## GaRhY₂ (space group P2₁/m)
ML-DFT-r2SCAN results
opaque-surface solar absorptance α_sol: 40.2 %

## AgLiCdSiSe4 (space group I-4)
ML-DFT-r2SCAN results
S-wave velocity VS: 1.77 km s⁻¹

## SiTe₂ (space group I-42d), (102) slab
ML-r2SCAN+rVV10 results
azimuthally averaged tensile surface stress: 0.30 N/m

## P-6m2 WN(0001) on I41/amd ZrSiO4(100)
ML-r2SCAN+rVV10 results
shortest distance across the interface: 2.01 angstrom